These calculated values have been blurred a little, so none is exact.

The approximate r2SCAN meta-GGA functional places the energy to transfer the dopant from the Al₀.₂₅Ga₀.₇₅As interior to the interface for N in place of As at the interface of Al0.25Ga0.75As on GaAs(001) (0.78×10¹⁴ per cm²) at -0.03 eV.
The predicted pair binding energy for Fermi level in the middle of the gap (> 0 is attractive) for Sb on Si's site next to interstitial C in diamond cubic Si (Fd-3m), using approximate HSE06 hybrid DFT, is -0.15 eV.
Next is an Al₀.₁₂₅Ga₀.₈₇₅As₀.₁₈₇₅Sb₀.₈₁₂₅/InAs heterostructure, coherently strained to (110)-oriented InAs, where approximate HSE06 + SOC puts the valence band discontinuity ΔEv (positive if higher in Al₀.₁₂₅Ga₀.₈₇₅As₀.₁₈₇₅Sb₀.₈₁₂₅) at about 0.6 eV.
The (-2/-4) defect level above the top of the valence band for the complex formed by an O-site vacancy and substitutional C on the Al site in α-alumina (remark: C_Al–v_O(-2) can rearrange into a lower defect; C_Al–v_O(-4) can rearrange into a lower defect; C_Al–v_O(-4) may not be converged; C_Al–v_O can rearrange into a lower defect; the host may rearrange around C_Al–v_O(-4)), according to approximate r2SCAN meta-GGA, is about 6.51 eV.
Going by approximate r²SCAN+rVV10 with HSE06 band edges, the conduction band discontinuity ΔEc (positive if higher in GaAs) for GaAs (110) (F4̄3m)/La₂Hf₂O₇ (110) (Fd3̄m) should be about -1.2 eV.
The φBn obtained with approximate r²SCAN with HSE06 band edges for a CaSi contact on Si (111), with Ga segregation (remark: this method failed its lab check) is about 0.70 eV.
